| Compound | Space group | Case | Theory | Remark | Result |
|---|---|---|---|---|---|
| CaMnSe2 | P-4m2 | (1 1 1) surface | ML-r2SCAN | - | ionization potential 5.08 eV |
| Sc2W3O12 | Pbcn | Cl on O's site | ML-r2SCAN with HSE06 band edges | further charges may be stable | (1−/0) level relative to the valence band maximum 5.32 eV |
| olivine-type Mg2GeS4 | - | gallium on the germanium site (Ga_Ge), defect formation energy minimized over growth conditions | ML-r2SCAN with HSE06 band edges | further charges may be stable | ΔHf (EF = E_VBM + Eg/2) 0.10 eV |
| CaYRh2Si2 | P-3m1 | - | ML-r2SCAN | - | predicted Eg 0.00 eV |
| Ti5Re4Hg3 | P4/mmm | (1 0 1) surface | ML-RPBE | - | DFT (RPBE) adsorption energy for H* -0.80 eV |
| cubic perovskite BaNpO3 | - | - | ML-r2SCAN+U | - | predicted Eg 2.06 eV |
| Ag2SiSe3 | Cc | - | ML-r2SCAN | - | εs 11.0 |
| Ba3PtZrS6 | Cc | - | ML-r2SCAN and r2SCAN+rVV10 | - | εs 15.9 |
| TiAl(101) in contact with Mo2N(101) | - | - | ML-r2SCAN+rVV10 | this method failed a lab check | ideal work of separation 4.19 J m⁻² |
| non-crystalline 66.7ZrO2–20Al2O3–13.3P2O5 (mol%) | - | - | ML-r2SCAN+rVV10 | a learned potential made the glass | energy of formation ΔEf -3.28 eV atom⁻¹ |
| Si15H14FNO4 | P-42m | - | ML-r2SCAN+rVV10 | - | electron effective mass 1.47 m_e |
| C11H15N3O6S | P2_1 | - | ML-r2SCAN+rVV10 | - | electron effective mass 8.2 m_e |